A fitted model's guesses for possibly hypothetical materials (not simulated directly):

We ran ML-r2SCAN+rVV10 on the (011) facet of Mg₃Hg₈K₃ (space group Immm) and found that its work function Φ is 3.00 eV. We ran ML-r2SCAN+rVV10 on bilayer Ge3IrSe8 (remark: this method failed a lab check) and found that its ideal work of separation is 0.313 J m-2. When a neutral N-site vacancy in CdTiSc₃Si₆N₁₃ (space group P-1) (N-rich regime) is calculated with ML-r²SCAN, the defect formation energy is 3.20 eV. When Sn₁₀Tc₉Sb₈ (space group I4mm) is calculated with ML-r²SCAN, the compression modulus is 132 GPa. We ran ML-r²SCAN on Rh₁₃Zn₁₃Al₂Hf₂ (space group P2₁/m) and found that its estimated band gap is 0.00 eV. We ran ML-r²SCAN on InLuO₃ (space group Pnma) and found that its me* is 0.35 m₀. When a neutral Sn-site vacancy in SnPt₂K₂ (space group Immm) (Sn-rich regime) is calculated with ML-r2SCAN+rVV10, the defect formation energy is 2.28 eV. When CrPbAgF₆ (space group P-31c) is calculated with ML-HSE, the high-frequency dielectric constant is 2.64. We ran ML-r²SCAN on melt-quenched amorphous Si₀.₄₈Sc₀.₃₅Ti₀.₁₇O₁.₃₅N₀.₃₁₇ (remark: a learned potential made the glass) and found that its estimated energy gap including band tails is 2.48 eV. We ran ML-r²SCAN on the (010) facet of Sn₄La₆Cu (space group Cmcm) and found that its work function Φ is 3.08 eV. We ran ML-r2SCAN+rVV10 on zinc-blende BeTe(111)B with a wolframite InNbO₄(010) overlayer (remark: this method failed a lab check) and found that its work of separation W_sep is 1.41 J m-2. When a Ni dopant on a Be site in SnBeCu₂S₄ (space group I-42m) (at the chemical potential limit most favorable to the defect) is calculated with ML-r2SCAN with HSE06 band edges (remark: further charges may be stable), the defect formation energy with EF halfway between the VBM and CBM is 0.23 eV.